ML estimates for materials that may not exist (not first-principles results)

[ML-r²SCAN+U] HgFe2O4 (mercury ferrite) [Pm]: mean electron effective mass = 0.60 m_e
[ML-r²SCAN+U+rVV10] Mn7Sb10O18Cl8 [P-1]: mean electron effective mass = 1.56 m_e
[ML-r2SCAN] BiLiO3 [Pnma]: mean electron effective mass = 0.40 m_e
[ML-r²SCAN+rVV10] CsLiTlSb [R3m]: mean electron effective mass = 0.40 m_e
[ML-r²SCAN+U] Cs3Mg2F7 [I4/mmm]: mean electron effective mass = 0.49 m_e
[ML-r²SCAN+rVV10] C13H10N4O4 [P-1]: mean electron effective mass = 7.7 m_e
[ML-r2SCAN] LiMgAlH6 [P63]: mean electron effective mass = 0.51 m_e
[ML-r2SCAN] KSnF3 (potassium trifluorostannate(II)) [P42/nmc]: mean electron effective mass = 0.86 m_e
[ML-r²SCAN+rVV10] C10H22O4SeSn2 [P-1]: mean electron effective mass = 2.73 m_e
[ML-r2SCAN] La3Bi2RuO10 [P21]: mean electron effective mass = 5.5 m_e
[ML-r²SCAN+rVV10] Sc2MnSe4 [C2/m]: mean electron effective mass = 0.76 m_e
[ML-r2SCAN] Sr2Ti3O8 [C2/m]: mean electron effective mass = 2.72 m_e
[ML-r2SCAN] Li3InV2O8 [P1]: mean electron effective mass = 8.2 m_e
[ML-HSE06 with spin-orbit coupling where it matters] BiPaSn7O18 [F-43m]: mean electron effective mass = 2.10 m_e
[ML-r²SCAN+rVV10] K2SiSnAsH3 [P21/m]: mean electron effective mass = 0.39 m_e
[ML-r²SCAN+U] BaMgCdO3 [P21/c]: mean electron effective mass = 0.38 m_e
[ML-r2SCAN] LiAg3Sn2Hg2Te8 [R3]: mean electron effective mass = 0.082 m_e
[ML-r²SCAN+U] RaSnF6 [P-1]: mean electron effective mass = 0.61 m_e
[ML-r2SCAN] CsRh5Se8 [C2/m]: mean electron effective mass = 1.00 m_e
[ML-r²SCAN+rVV10] C5H8BrN5O6 [P-1]: mean electron effective mass = 6.4 m_e
[ML-r2SCAN] Sr4HfTiO8 [Pbam]: mean electron effective mass = 1.81 m_e
[ML-r²SCAN+rVV10] C14Si13N3O7 [P-1]: mean electron effective mass = 3.1 m_e
[ML-r²SCAN+rVV10] NH4OPtN [P2]: mean electron effective mass = 0.81 m_e
[ML-r²SCAN+rVV10] RbCa2Cl5 [C2/m]: mean electron effective mass = 0.73 m_e
[ML-r²SCAN+rVV10] AgC6N2H4SCl [Ima2]: mean electron effective mass = 4.1 m_e
[ML-r²SCAN+rVV10] CsAgBeCl4 [P21/m]: mean electron effective mass = 0.47 m_e
[ML-r2SCAN] TlBiP2S6 [P21]: mean electron effective mass = 1.34 m_e
[ML-r²SCAN+rVV10] Sn2SiSe6 [Ibam]: mean electron effective mass = 0.53 m_e
[ML-r2SCAN] K2Pt(CN)4 (potassium tetracyanoplatinate(II)) [Imma]: mean electron effective mass = 0.75 m_e
[ML-r2SCAN] ZnGa2S4 [I-42m]: mean electron effective mass = 0.242 m_e
[ML-r2SCAN] LuAg2Bi3Sb2S12 [P4/mbm]: mean electron effective mass = 0.49 m_e
[ML-r²SCAN, without spin-orbit coupling, over all directions] HgGa2S4 [I-42m]: mean electron effective mass = 0.209 m_e